Output of a DFT surrogate for materials that may not exist:

V₁₂Zn₃Ga [No. 47] was studied in ML-r²SCAN, where its bulk modulus equals 139 GPa. Within ML-r²SCAN, Fe₅Ir₂₄ [No. 217] is found to have a bulk modulus of 322 GPa. ScMgPtIn [No. 216] was studied in ML-r²SCAN, where its bulk modulus equals 105 GPa. Within ML-r²SCAN, Na₃GaO₃ [No. 136] is found to have a bulk modulus of 62 GPa. K₈Zr₁₈N₂₇ [No. 164] was studied in ML-r²SCAN, where its bulk modulus equals 135 GPa. Within ML-r²SCAN, La₄Ni₂Cu₅ [No. 10] is found to have a bulk modulus of 65 GPa. Sr₄SbSe₂ [No. 63] was studied in ML-r²SCAN+rVV10, where its bulk modulus equals 37.1 GPa. Within ML-r²SCAN, Sr₈Zn₃InCu [No. 25] is found to have a bulk modulus of 21.0 GPa. Within ML-r²SCAN+rVV10, K₃Lu₂Sc₇Te₁₂ [No. 12] is found to have a bulk modulus of 45.7 GPa. Within ML-r²SCAN+rVV10, Cs₂Te₂ [No. 55] is found to have a bulk modulus of 15.9 GPa. Within ML-r²SCAN, CaCu₃Rh₄O₁₂ [No. 204] is found to have a bulk modulus of 228 GPa. Within ML-r²SCAN, Sc₃TiSe₄ [No. 166] is found to have a bulk modulus of 86 GPa. Ba₈Rh₂F [No. 12] was studied in ML-r²SCAN+rVV10, where its bulk modulus equals 10.9 GPa. Ba₂Gd₂Co₆B₆Br [No. 139] was studied in ML-GGA-PBEsol, where its bulk modulus equals 86 GPa. Mn₄IrCu₃ [No. 99] was studied in ML-r²SCAN, where its bulk modulus equals 134 GPa. Within ML-r²SCAN+rVV10, BaMgSnWO₆ [No. 160] is found to have a bulk modulus of 103 GPa. Within ML-r²SCAN, Ga15H2O20F3 [I-42d] is found to have a bulk modulus of 155 GPa. Within ML-r²SCAN, Sc5HfAg4 [P4/mmm] is found to have a bulk modulus of 84 GPa. Ce₃CoGe₄ [No. 146] was studied in ML-r²SCAN, where its bulk modulus equals 71 GPa. CaLa₂Zr₈N₁₀ [No. 84] was studied in ML-GGA-PBEsol, where its bulk modulus equals 206 GPa. AlVNi₈Sb₂Pd₁₁ [No. 197] was studied in ML-r²SCAN, where its bulk modulus equals 179 GPa. Within ML-r²SCAN, LiCa₄AlAs₄ [No. 4] is found to have a bulk modulus of 47.9 GPa. Cu₃GaSi₂ [No. 123] was studied in ML-r²SCAN, where its bulk modulus equals 127 GPa. KMgBr6 [Fddd] was studied in ML-r²SCAN+rVV10, where its bulk modulus equals 14.4 GPa. Within ML-r²SCAN+rVV10, In₃Te₄ [No. 166] is found to have a bulk modulus of 32.1 GPa. Within ML-r²SCAN+rVV10, SrSn₄Se₅ [No. 79] is found to have a bulk modulus of 41.2 GPa. Within ML-r²SCAN, ZrAuCd [No. 194] is found to have a bulk modulus of 120 GPa. Ca4Al2Cd2O10(O2) [Amm2] was studied in ML-r²SCAN+rVV10, where its bulk modulus equals 104 GPa. Within ML-r²SCAN, V₂RhPt₃ [No. 25] is found to have a bulk modulus of 246 GPa. Within ML-r²SCAN, CaFeK₂ [No. 63] is found to have a bulk modulus of 11.6 GPa. Bi₁₀PdO₉Br₁₀ [No. 81] was studied in ML-r²SCAN+rVV10, where its bulk modulus equals 38.0 GPa. Within ML-r²SCAN+rVV10, K₃Pt₄Tl₄ [No. 217] is found to have a bulk modulus of 63 GPa.